Compound  Symmetry  Method  Remark  Result
amorphous SiO2/HfO2 gate stack with 50% B–50% Mg oxide dipole layer  -  ML-r2SCAN  a learned potential made the glass; this method failed a lab check; the HfO2 is largely crystalline  gate threshold voltage shift -0.281 V
amorphous Al69Y16Sr15 oxide  -  ML-r2SCAN+rVV10  a learned potential made the glass  formation energy -3.35 eV atom⁻¹
melt-quenched amorphous AsSe (atomic ratio As:Se = 21:79)  -  ML-r2SCAN+D3  a learned potential made the glass  estimated Eg excluding tail states 1.60 eV
C4H8Br2N4  P21/c  ML-r2SCAN  -  valence-band hole effective mass 5.1 mₑ